* Hf2Pd3Hg (P4mm), (100) surface: ML-RPBE adsorption energy of CO calculated with the RPBE functional -1.35 eV